Formula	Symmetry	Case	Method	Remark	Result
tetragonal SnO2(110) on top of tetragonal KInTe2(110), fit 2	-	-	ML-r2SCAN+rVV10 with HSE06 band edges	-	barrier height for holes going from SnO2 to KInTe2 -3.1 eV
orthorhombic SrHfO3(101) on top of cubic GaP(110)	-	-	ML-r2SCAN+rVV10 with HSE06 band edges	-	barrier height for holes going from SrHfO3 to GaP -2.4 eV
CrTaN2	P6_3/mmc	(10-10) facet	ML-GGA-PBEsol	-	work function Φ 4.7 eV
Rb2CeYSe4	P2/m	-	ML-r2SCAN+rVV10	-	conduction-band effective mass 1.9 mₑ
MgGaInSe4	P42/nmc	-	ML-HSE	-	predicted electronic band gap 2.2 eV
amorphous Al67As33 oxide	-	-	ML-HSE	a learned potential made the glass	predicted gap with tail states 4.9 eV
strontium orthoborate	R-3c	missing B atom, in the growth that favours it most	ML-r2SCAN with HSE06 band edges	further charges may be stable	formation energy with the Fermi level at midgap 2.1 eV
BaGd2BeO5	Pnma	-	ML-HSE	-	predicted electronic band gap 5.1 eV
Tb3Ag3Ga8	Immm	neutral missing Ag atom, Ag-rich	ML-r²SCAN	-	E_form 0.6 eV
BaSeAl	Immm	-	ML-r2SCAN+rVV10	-	bulk elastic modulus 40 GPa
Cu2BeSnSe4	I-4	interstitial F	an ML model of the study of a defect (r2SCAN, against HSE06's band edges)	further charges may be stable	formation energy of the defect with the Fermi level at mid-gap, under growth conditions that favour it 2.3 eV
InAs(001)/Ru2B3 interface	-	-	ML-r²SCAN	-	interfacial energy 1.3 J/m²